Estimates for ideal, clean interfaces

crystal & method & remark & result \\
\hline
P63/mmc Ti2InN(0001) on P42/mnm TaO2(110) & ML-estimated r²SCAN+rVV10 & - & work of interfacial separation 3.5 J/m² \\
F-43m CdS(110) on R-3m KTbS2(10-14) & ML-estimated r²SCAN+rVV10 & - & work of interfacial separation 0.6 J/m² \\
Im-3m W(100) on F-43m ZnTe(110) & ML-estimated r²SCAN+rVV10 & this method failed a lab check: work of separation & work of interfacial separation 2.3 J/m² \\
monoclinic TaAs2 (20-1)/tetragonal Hf2Si (101) interface & ML-estimated r²SCAN+rVV10 & - & work of interfacial separation 2.9 J/m² \\
orthorhombic Ir3Si4 (100)/cubic VH2 (111) interface & ML-estimated r²SCAN+rVV10 & - & work of interfacial separation 2.2 J/m² \\
Ca(001) on TaN-ended TaN(0001) (ε-TaN structure) & ML-estimated r²SCAN+rVV10 & this method has passed no lab check, and failed one on pairs that react & work of separation (WoS) 3 J/m² \\
Ni (111) bonded to Sb2O3 (100) & ML-estimated r²SCAN+rVV10 & this method failed a lab check: a work of adhesion's change between two substrates & work of separation (WoS) 0.8 J/m² \\
orthorhombic ZrSi2 (001)/orthorhombic HfSi (001) interface & ML-estimated r²SCAN+rVV10 & - & work of interfacial separation 2.4 J/m² \\
cubic PrHg (111)/hexagonal Cd (0001) interface & ML-estimated r²SCAN+rVV10 & - & work of interfacial separation 1.5 J/m² \\
Ni(001) on W-ended W2B(001) (CuAl2 structure) & ML-estimated r²SCAN+rVV10 & this method has passed no lab check, and failed one on pairs that react & work of separation (WoS) 5.3 J/m² \\
Pb (111) bonded to polar orthorhombic hafnia-structured ZrO2 (210) & ML-estimated r²SCAN+rVV10 & this method failed a lab check: a work of adhesion's change between two substrates & work of separation (WoS) 0.6 J/m² \\
hexagonal Ho (0001)/cubic V (100) interface & ML-estimated r²SCAN+rVV10 & - & work of interfacial separation 3.3 J/m² \\
tetragonal ZrSiSe (001)/tetragonal CuAl2 (110) interface & ML-estimated r²SCAN+rVV10 & - & work of interfacial separation 0.6 J/m² \\
Fm-3m Al(111) on P4/mmm PdHg(101) & ML-estimated r²SCAN+rVV10 & - & work of interfacial separation 2.4 J/m² \\
orthorhombic BaBr2 (001)/rhombohedral TlBiS2 (0001) interface & ML-estimated r²SCAN+rVV10 & - & work of interfacial separation 0.3 J/m² \\
hexagonal Ru (0001)/orthorhombic AuSn4 (110) interface & ML-estimated r²SCAN+rVV10 & - & work of interfacial separation 2.6 J/m² \\
orthorhombic ZnSb (001)/monoclinic ZrO2 (111) interface & ML-estimated r²SCAN+rVV10 & - & work of interfacial separation 0.5 J/m² \\
P63/mmc Sr(0001) on I-42d CdSnAs2(110) & ML-estimated r²SCAN+rVV10 & this method failed a lab check: work of separation & work of interfacial separation 1.6 J/m² \\
tetragonal RbN3 (001)/tetragonal ZnSnSb2 (100) interface & ML-estimated r²SCAN+rVV10 & - & work of interfacial separation 0.5 J/m² \\
cubic HfW2 (100)/tetragonal In (001) interface & ML-estimated r²SCAN+rVV10 & - & work of interfacial separation 3.5 J/m² \\
hexagonal MoP (10-10)/tetragonal Ba3SiO5 (001) interface & ML-estimated r²SCAN+rVV10 & this method failed a lab check: work of separation & work of interfacial separation 1.5 J/m² \\
rhombohedral Ti5Al2C3 (0001)/trigonal Co2AlSi2 (11-20) interface & ML-estimated r²SCAN+rVV10 & - & work of interfacial separation 4.3 J/m² \\
hexagonal Ru (10-10)/cubic Rb2PtCl6 (111) interface & ML-estimated r²SCAN+rVV10 & this method failed a lab check: work of separation & work of interfacial separation 1.1 J/m² \\
hexagonal CrSb (0001)/rhombohedral RbLaO2 (0001) interface & ML-estimated r²SCAN+rVV10 & this method failed a lab check: work of separation & work of interfacial separation 0.4 J/m² \\